Estimated by a model fitted to DFT

Crystal & Space group & Case & Method & Result \\
\hline
BAs & - & Zr in interstitial configuration [+4], zinc-blende & ML-estimated HSE06 & migration enthalpy 2.79 eV \\
SiC & P63mc & interstitial Mn atoms in the +1 charge state, 4H & ML-HSE06 & rate-limiting migration barrier 3.36 eV \\
ZrO2 & P21/c & migration of interstitial Mo, monoclinic, charge +6 & ML-estimated HSE06 & hopping barrier for long-range diffusion 2.18 eV \\
bulk 2H-WSe2 & - & interstitial Cu atom [0] & surrogate r2SCAN & rate-limiting migration barrier 0.76 eV \\
AlAs & F-43m & Ga_int in the 0 charge state, zinc-blende & ML-r2SCAN & migration enthalpy 1.33 eV \\
zinc-blende ZnSe & - & 0 state of Se-site C with an adjacent Se vacancy & ML-estimated r2SCAN & diffusion barrier 2 eV \\
SnO & P4/nmm & arsenic hopping via vacancies, tetragonal, on O's site, paired with a vacancy of O, charge -1 & estimated r2SCAN & kinetic barrier to long-range diffusion 2.67 eV \\
GeO2 & P3121 & Se migration by the interstitial mechanism, α-quartz, charge +2 & estimated r2SCAN & migration enthalpy 0.99 eV \\
zinc-blende CdTe & - & Sn(Cd) diffusing via V(Cd) in charge state -2 & ML-estimated r2SCAN & hopping barrier for long-range diffusion 1.38 eV \\
YF3 & Pnma & interstitial Fe with charge +1, orthorhombic & surrogate HSE06 & migration enthalpy 0.93 eV \\
zinc-blende InP & - & W_In with a neighbouring V_In, q = 0 & estimated r2SCAN & migration barrier 2.13 eV \\
rhombohedral LiTaO3 & - & diffusing Sn interstitials in charge state +2 & surrogate HSE06 & energy barrier for diffusion (excluding formation) 1.75 eV \\